TiPt5Al (P4/mmm) / ML-r²SCAN / free-carrier plasma frequency: 4.08 eV